Estimates for ideal, clean interfaces

{"formula": "Pbcn V₂C(010) grown on I4₁/amd HfSiO₄(101)", "xc": "estimated r2SCAN+rVV10", "remark": "this method failed a lab check: work of separation", "work of separation [J/m²]": 2.18}
{"formula": "Pmmn Cu₃Al(001) grown on P6/mmm ThIr₅(101̄0)", "xc": "estimated r2SCAN+rVV10", "work of separation [J/m²]": 4.32}
{"formula": "Fm3̄m Th(100) grown on P6̄m2 WN(101̄0)", "xc": "estimated r2SCAN+rVV10", "work of separation [J/m²]": 3.06}
{"formula": "Im3̄m Ir₃Ge₇(100) grown on F4̄3m GaSb(100)", "xc": "estimated r2SCAN+rVV10", "remark": "this method failed a lab check: work of separation", "work of separation [J/m²]": 1.68}
{"formula": "Cmcm ScGe(111) grown on Ibam Na₃AgO₂(001)", "xc": "estimated r2SCAN+rVV10", "remark": "this method failed a lab check: work of separation", "work of separation [J/m²]": 0.72}
{"formula": "Fm3̄m Pt(100) grown on Fm3̄m Al(110)", "xc": "estimated r2SCAN+rVV10", "work of separation [J/m²]": 5.46}
{"formula": "I4/mmm Gd₂BiO₂(001) grown on P1̄ HfZrO₄(101) [baddeleyite (-101)]", "xc": "estimated r2SCAN+rVV10", "remark": "this method failed a lab check: work of separation", "work of separation [J/m²]": 2.23}
{"formula": "Fd3̄m LaNi₂(110) grown on P4₂/mmc PtS(101)", "xc": "estimated r2SCAN+rVV10", "remark": "this method failed a lab check: work of separation", "work of separation [J/m²]": 2.89}
{"formula": "Pnma NiGe(101) grown on I4/mmm WSi₂(101)", "xc": "estimated r2SCAN+rVV10", "work of separation [J/m²]": 3.13}
{"formula": "P4₂/mnm MgH₂(110) grown on Fm3̄m KCl(110)", "xc": "estimated r2SCAN+rVV10", "work of separation [J/m²]": 0.54}
{"formula": "I4/mmm In(101) grown on P3̄m1 Co₂AlSi₂(112̄0)", "xc": "estimated r2SCAN+rVV10", "work of separation [J/m²]": 1.78}
{"formula": "R-3c Ga2O3(10-11) on R-3m MgCN2(01-12)", "xc": "estimated r2SCAN+rVV10", "work of separation [J/m²]": 0.97}
{"formula": "Fm3̄m Mg₂Sn(110) grown on Cmc2₁ HfGeTe₄(010)", "xc": "estimated r2SCAN+rVV10", "work of separation [J/m²]": 0.48}
{"formula": "Al(111)/PbWO₄(001) stack", "xc": "estimated r2SCAN+rVV10", "remark": "this method failed a lab check: a work of adhesion's change between two substrates", "work of separation [J/m²]": 0.95}
{"formula": "P6/mmm ZrB2(0001) on P6/mmm YGa2(0001)", "xc": "estimated r2SCAN+rVV10", "work of separation [J/m²]": 4.2}
{"formula": "Fm3̄m Pd(100) grown on Cmc2₁ Bi₂SiO₅(100)", "xc": "estimated r2SCAN+rVV10", "remark": "this method failed a lab check: work of separation", "work of separation [J/m²]": 1.61}